Estimated by a model fitted to DFT

* Im$\bar{3}$m W (100)/I4$_{1}$md TaP (001) stack: ML-predicted r²SCAN+rVV10 work of separation W$_{sep}$ 5.01 J m⁻²
* P6$_{3}$/mmc PtSn (10$\bar{1}$0)/P4/nmm PbClF (001) stack: ML-predicted r²SCAN+rVV10 (remark: this method failed a lab check: work of separation) work of separation W$_{sep}$ 0.31 J m⁻²
* P-43m Cu3VSe4(110) on P63mc GaN(11-20): ML-predicted r²SCAN+rVV10 work of separation W$_{sep}$ 0.88 J m⁻²
* F-43m GaSb(110) on Ia-3 Ho2O3(110): ML-predicted r²SCAN+rVV10 work of separation W$_{sep}$ 0.51 J m⁻²
* Fd$\bar{3}$m YIr$_{2}$ (111)/I4/mcm Hf$_{2}$Ge (112) stack: ML-predicted r²SCAN+rVV10 work of separation W$_{sep}$ 5.1 J m⁻²
* Cmce Ga(100) on I4/mmm TiAl3(001): ML-predicted r²SCAN+rVV10 work of separation W$_{sep}$ 2.94 J m⁻²
* Fddd RuAl$_{2}$ (001)/Cccm SrGa$_{2}$Te$_{4}$ (010) stack: ML-predicted r²SCAN+rVV10 work of separation W$_{sep}$ 0.63 J m⁻²
* P6$_{3}$mc MoN (10$\bar{1}$0)/R$\bar{3}$m LaCuO$_{2}$ (01$\bar{1}$2) stack: ML-predicted r²SCAN+rVV10 (remark: this method failed a lab check: work of separation) work of separation W$_{sep}$ 1.35 J m⁻²
* I4/mmm TaNi2(110) on I4/mmm MoSi2(101): ML-predicted r²SCAN+rVV10 work of separation W$_{sep}$ 4.35 J m⁻²
* Fm$\bar{3}$m CaSe (100)/F$\bar{4}$3m SiC (110) stack: ML-predicted r²SCAN+rVV10 work of separation W$_{sep}$ 0.58 J m⁻²
* Fm$\bar{3}$m LaH$_{2}$ (111)/P6$_{4}$22 TaSi$_{2}$ (10$\bar{1}$1) stack: ML-predicted r²SCAN+rVV10 work of separation W$_{sep}$ 2.17 J m⁻²
* P4$_{2}$/mnm TaO$_{2}$ (100)/R$\bar{3}$m PtCoO$_{2}$ (0001) stack: ML-predicted r²SCAN+rVV10 work of separation W$_{sep}$ 3.92 J m⁻²
* Pnma NiSi (001)/Fm$\bar{3}$m NaBr (100) stack: ML-predicted r²SCAN+rVV10 (remark: this method failed a lab check: work of separation) work of separation W$_{sep}$ 0.39 J m⁻²
* Cmcm SrSn (111)/P6$_{3}$/mmc Sm (0001) stack: ML-predicted r²SCAN+rVV10 work of separation W$_{sep}$ 1.47 J m⁻²
* Cmcm ZrSi2(010) on P42/mnm RuIn3(001): ML-predicted r²SCAN+rVV10 (remark: this method failed a lab check: work of separation) work of separation W$_{sep}$ 2.6 J m⁻²
* P6$_{3}$/mmc Tc (0001)/P$\bar{3}$m1 SrZn$_{2}$P$_{2}$ (10$\bar{1}$1) stack: ML-predicted r²SCAN+rVV10 (remark: this method failed a lab check: work of separation) work of separation W$_{sep}$ 1.86 J m⁻²
* Im$\bar{3}$m Mo (110)/Pnma SnS (100) stack: ML-predicted r²SCAN+rVV10 (remark: this method failed a lab check: work of separation) work of separation W$_{sep}$ 2.22 J m⁻²
* P6$_{3}$/mmc Be (0001)/Pmn2$_{1}$ Ag$_{3}$AsS$_{4}$ (010) stack: ML-predicted r²SCAN+rVV10 (remark: this method failed a lab check: work of separation) work of separation W$_{sep}$ 1.46 J m⁻²
* R-3c CaCO3(10-14) on Pbca HfO2(010): ML-predicted r²SCAN+rVV10 work of separation W$_{sep}$ 1.44 J m⁻²
* Pm$\bar{3}$m K$_{3}$AuO (110)/P4$_{2}$/nmc ZrO$_{2}$ (001) stack: ML-predicted r²SCAN+rVV10 work of separation W$_{sep}$ 0.46 J m⁻²
* I4/mcm Ir$_{3}$Si (110)/P6/mmm YSi$_{2}$ (11$\bar{2}$0) stack: ML-predicted r²SCAN+rVV10 work of separation W$_{sep}$ 4.66 J m⁻²
* P4/mbm Mo$_{3}$B$_{2}$ (201)/C2/m BaBiO$_{3}$ (010) stack: ML-predicted r²SCAN+rVV10 (remark: this method failed a lab check: work of separation) work of separation W$_{sep}$ 3.14 J m⁻²
* Pm$\bar{3}$m ErMg (110)/Fd$\bar{3}$m Si (100) stack: ML-predicted r²SCAN+rVV10 (remark: this method failed a lab check: work of separation) work of separation W$_{sep}$ 2.68 J m⁻²
* P$\bar{3}$m1 Ag$_{2}$F (01$\bar{1}$1)/P$\bar{6}$m2 TaN (10$\bar{1}$0) stack: ML-predicted r²SCAN+rVV10 work of separation W$_{sep}$ 1.39 J m⁻²
* R$\bar{3}$c Ti$_{2}$O$_{3}$ (11$\bar{2}$0)/P6/mmm BaAg$_{5}$ (10$\bar{1}$0) stack: ML-predicted r²SCAN+rVV10 work of separation W$_{sep}$ 1.19 J m⁻²
* I$\bar{4}$2d CdSnAs$_{2}$ (100)/P$\bar{4}$m2 InGaAs$_{2}$ (001) [zincblende (100)] stack: ML-predicted r²SCAN+rVV10 work of separation W$_{sep}$ 0.63 J m⁻²
* P6$_{3}$/mmc Dy (0001)/Pm$\bar{3}$m PdCu$_{3}$ (100) stack: ML-predicted r²SCAN+rVV10 work of separation W$_{sep}$ 3.59 J m⁻²
* P$\bar{3}$m1 HfTe$_{2}$ (0001)/Im$\bar{3}$m W (110) stack: ML-predicted r²SCAN+rVV10 work of separation W$_{sep}$ 1.28 J m⁻²
* Pm$\bar{3}$m YbPd (110)/P4/mmm CoPt (101) stack: ML-predicted r²SCAN+rVV10 work of separation W$_{sep}$ 2.84 J m⁻²
* R$\bar{3}$m RbTbSe$_{2}$ (10$\bar{1}$4)/P$\bar{3}$m1 SrMg$_{2}$Sb$_{2}$ (0001) stack: ML-predicted r²SCAN+rVV10 work of separation W$_{sep}$ 0.65 J m⁻²
* I4/mmm TiH$_{2}$ (101)/Fm$\bar{3}$m Cu (100) stack: ML-predicted r²SCAN+rVV10 work of separation W$_{sep}$ 2.49 J m⁻²
* I4/mmm Mn$_{3}$Ga (001)/P4/nmm SnO (001) stack: ML-predicted r²SCAN+rVV10 (remark: this method failed a lab check: work of separation) work of separation W$_{sep}$ 1.31 J m⁻²